{"compound": "orthorhombic MgTiPt2", "space_group": "Pmmm", "method": "ML-DFT-r2SCAN", "plasma frequency along the direction where it is lowest [eV]": 3.88}
{"compound": "tetragonal Hf2AlZnCu2Mo", "space_group": "P4/mmm", "method": "ML-DFT-r2SCAN", "plasma frequency along the direction where it is lowest [eV]": 3.43}
{"compound": "monoclinic La8RuBiIr2", "space_group": "P2/m", "method": "ML-DFT-r2SCAN", "plasma frequency along the direction where it is lowest [eV]": 1.79}
{"compound": "tetragonal Sr2Zn4Sb3Ge", "space_group": "P-4m2", "method": "ML-DFT-r2SCAN", "plasma frequency along the direction where it is lowest [eV]": 0.92}
{"compound": "triclinic Al3GaGe2Pd8Rh4", "space_group": "P1", "method": "ML-DFT-r2SCAN", "plasma frequency along the direction where it is lowest [eV]": 3.10}
{"compound": "orthorhombic HfCo6Zn6", "space_group": "Immm", "method": "ML-DFT-r2SCAN", "plasma frequency along the direction where it is lowest [eV]": 3.21}
{"compound": "monoclinic Hf6Pt2C", "space_group": "P2_1/c", "method": "ML-DFT-r2SCAN", "plasma frequency along the direction where it is lowest [eV]": 1.71}
{"compound": "monoclinic FrInPb2", "space_group": "C2/c", "method": "ML-r2SCAN+rVV10", "plasma frequency along the direction where it is lowest [eV]": 1.30}